Estimates, from a fitted model

# ML-estimated Debye temperature θ_D [K]; ML-estimated heat of formation [eV/atom]; ML-estimated melting point [K]
Mo<sub>0.93</sub>Re<sub>0.07</sub> = 447 -0.02 2700
MnTaSi = 419 -0.53 2200
Mg<sub>2</sub>S<sub>3</sub>Bi<sub>2</sub>Ni<sub>2</sub> = 213 -0.69 1200
Fe0.91Sn0.09 = 383 0.00 1500
europium digermanide = 237 -0.62 1300
BeMn<sub>2</sub>Sr<sub>3</sub>K<sub>2</sub>Sb<sub>6</sub> = 186 -0.67 1200
CuAlTm = 305 -0.48 1400
In<sub>0.999</sub>Se<sub>0.999</sub>Fe<sub>0.002</sub> (No. 194) = 170 -0.63 1100
TaSiNi<sub>2</sub> = 287 -0.54 1800
Mn<sub>2</sub>AlRh = 405 -0.51 1800
Sn<sub>2</sub>Y<sub>3</sub>Te<sub>6</sub> (No. 163) = 195 -1.12 1400
Mg4Sr7Sb6 = 233 -0.95 1500
ordered Zr<sub>0.5</sub>Ti<sub>1.5</sub>Ru = 345 -0.49 1900
Nb<sub>3</sub>Pd (No. 223) = 319 -0.19 1900
WPrGe<sub>5</sub> = 309 -0.33 1400
Co<sub>6</sub>Fe<sub>4</sub>Ba<sub>5</sub>As<sub>10</sub> = 303 -0.64 1500
LaSr<sub>0.9</sub>Ba<sub>0.1</sub>NiO<sub>4</sub> = 393 -2.70 1800
Sr2Cu2Ni(SeS)2 = 227 -1.14 1300
Ru<sub>3</sub>Ir = 499 -0.04 2500
Mg<sub>2.25</sub>Hg<sub>0.75</sub>Bi<sub>1.4925</sub>Sb<sub>0.4975</sub>Te<sub>0.01</sub> = 155 -0.30 810
TiSbNi2 = 269 -0.53 1600
NiFeLa = 197 -0.17 1100
CsFe<sub>2</sub>As<sub>1.97</sub>P<sub>0.03</sub> = 253 -0.39 1400
MnTi<sub>2</sub>S<sub>5</sub> = 355 -1.36 1400